Within ML-r²SCAN, cubic Cs2AgYF6 in Fm-3m, cubic is found to have a hole mass of 4 m_e.
Within ML-HSE, monoclinic K2Na3AlO4 in P21/c, monoclinic is found to have an electronic permittivity of 2.5.